Q: What does ML-r2SCAN+rVV10 give for I41/amd Sn(101) on Cmcm FeAl6(001) (remark: this method failed a lab check)?
A: The work of separation is 1.68 J m⁻².

Q: What does ML-r2SCAN+D4 give for B7ZnGe8Te20 (space group P3m1)?
A: The predicted bandgap is 0.00 eV.

Task: estimate the ML-r2SCAN result for (Lu0.91Y0.09)2O3 glass (remark: a learned potential made the glass).
Answer: static dielectric constant ε0 15.5

Task: estimate the ML-r2SCAN result for CsAu(SO4)2 (space group C2/c).
Answer: rigidity modulus 10.7 GPa

Task: estimate the ML-r2SCAN result for amorphous H55Al27B18 oxide (remark: a learned potential made the glass).
Answer: static dielectric constant ε0 5.53

Q: What does ML-r2SCAN give for Hg2CdZnS4 (space group Pmn2_1)?
A: The κL (avg., isotopically pure, 300 K, r2SCAN-BTE) is 1.05 W/(m K).

Task: estimate the ML-r2SCAN result for a dilute Ta solute in Au (space group Fm-3m).
Answer: heat of solution ΔH_sol from the pure element 0.41 eV

Task: estimate the ML-r2SCAN, quasi-harmonic to first order result for ScGaCO (space group P6_3mc).
Answer: direction-averaged linear expansion coefficient αL(300 K) computed with the r2SCAN functional 6.7 10⁻⁶/K

Task: estimate the ML-r2SCAN result for the (01-11) surface of SrMg2O3 (space group P-3m1).
Answer: surface energy 0.65 J m⁻²

Q: What does ML-r2SCAN give for Al6Zn2Cu4Pt3N3 (space group P6/mmm)?
A: The B0 is 169 GPa.

Task: estimate the ML-r2SCAN with HSE06 band edges result for the O vacancy (V_O) in HgSO3F (space group P2_1) (in the growth limit that most favours this defect) (remark: further charges may be stable).
Answer: defect formation energy E^f for a mid-gap Fermi level 0.79 eV

Q: What does ML-r2SCAN+rVV10 with HSE06 band edges give for ErSb (100) [Fm-3m] on K2HgO2 (001) [I4/mmm] (remark: this method failed a lab check; 4f levels left out)?
A: The n-type barrier height is 1.90 eV.